Estimated by a model fitted to DFT

crystal, functional, remark, work of separation [J m-2]
HgIn (01-12)/NaCl (100) stack, ML-estimated r2SCAN+rVV10, this method failed a lab check: work of separation, 0.3